According to ML-DFT (r2SCAN), KNaEuTaO$_5$ [P4/nmm, tetragonal] has a predicted bandgap energy of 0.63 eV.
According to ML-r2SCAN+rVV10 with HSE06 band edges, cubic AuZn(110) deposited on cubic rubidium oxide (111) (remark: this method failed a lab check) has an n-type barrier height of 2.11 eV.
At the ML-r2SCAN with HSE06 band edges level, erbium at the hydrogen position in NH<sub>4</sub>In<sub>4</sub>Br<sub>5</sub> [Cmm2, orthorhombic] (at the chemical potential limit most favorable to the defect) (remark: further charges may be stable) shows a defect formation energy E^f for a mid-gap Fermi level of 2.49 eV.
At the ML-hybrid DFT (HSE06) level, an indium atom occupying a cadmium lattice site (InCd) in AgCd$_2$GaS$_4$ [I$\bar{4}$2m, tetragonal] (remark: further charges may be stable) shows a donor level (1+/0) above E$_v$ of 2.10 eV.